Estimates from a network trained on simulations for real and hypothetical materials (not first-principles results).

Q: What does ML-DFT-HSE06 give for SrHfTeO6 [P-31c]?
A: The electronic contribution to the polarizability is 13.5 Å³ per formula unit.